Approximate values from a learned model for possibly hypothetical materials (not simulated directly).

Calculations on Cs2CaH4 in I4/mmm with ML-r2SCAN meta-GGA yield a predicted least direct gap of 3.51 eV.